Rough figures, taken from calculations and perturbed at random.

The predicted work per unit area to separate the interface without relaxation for a crystalline Ti3HfN4 gate on a-HfSiO4, with 2 interfacial O atoms per nm² (remark: a learned potential made the glass), using approximate r²SCAN, is 2.42 J/m^2.
Approximate r²SCAN work per unit area to separate the interface without relaxation for a crystalline Ti3WC4 gate on a-HfSiO4, with 4.5 interfacial O atoms per nm² (remark: a learned potential made the glass): 1.50 J/m^2.
As for a Ta3Tc gate on a-Al2O3 (remark: a learned potential made the glass), the work per unit area to separate the interface without relaxation with approximate r²SCAN comes out at 2.8 J/m^2.
Turning to a crystalline Ru3Be gate on a-Al2O3, with 4.5 interfacial O atoms per nm² (remark: a learned potential made the glass), the approximate r²SCAN work per unit area to separate the interface without relaxation amounts to about 1.6 J/m^2.
Next is CdCo on amorphous SiO2 (remark: a learned potential made the glass), where approximate r²SCAN puts the work per unit area to separate the interface without relaxation at 0.1 J/m^2.
Approximate r²SCAN predicts the work per unit area to separate the interface without relaxation for Pt3Nb on amorphous SiO2 (remark: a learned potential made the glass) to be 0.94 J/m^2.
For a crystalline IrMo gate on a-Al2O3, with 4.5 interfacial O atoms per nm² (remark: a learned potential made the glass), the work per unit area to separate the interface without relaxation at the approximate r²SCAN level of theory is 1.8 J/m^2.
In the approximate r²SCAN description of a crystalline Ir3Hf gate on a-Al2O3, with 2 interfacial O atoms per nm² (remark: a learned potential made the glass), the work per unit area to separate the interface without relaxation is about 2.78 J/m^2.
With the approximate r²SCAN functional, the work per unit area to separate the interface without relaxation for PtTa on amorphous HfO2 (remark: a learned potential made the glass) works out to about 3.06 J/m^2.
Within approximate r²SCAN, the work per unit area to separate the interface without relaxation for NbZr on amorphous SiO2 (remark: a learned potential made the glass) comes to 2.81 J/m^2.
This section concerns a crystalline hafnium gate on a-Al2O3, with 4.5 interfacial O atoms per nm² (remark: a learned potential made the glass), whose work per unit area to separate the interface without relaxation in approximate r²SCAN is 3.1 J/m^2.
Method: approximate r²SCAN; property: work per unit area to separate the interface without relaxation; structure: crystalline W3MoN4 on amorphous ZrO2 with 2 O/nm² between them (remark: a learned potential made the glass); value: about 3.25 J/m^2.
The approximate r²SCAN value of the work per unit area to separate the interface without relaxation for a largely disordered Al3Mg gate on a-ZrO2, with 7 interfacial O atoms per nm² (remark: a learned potential made the glass) is about 3.56 J/m^2.
The entry for a Ta3Sr gate on a-ZrO2 (remark: a learned potential made the glass) records the approximate r²SCAN work per unit area to separate the interface without relaxation as 3.04 J/m^2.
With the approximate r²SCAN functional, the work per unit area to separate the interface without relaxation for a RhTa gate on a-Al2O3 (remark: a learned potential made the glass) works out to 2.72 J/m^2.
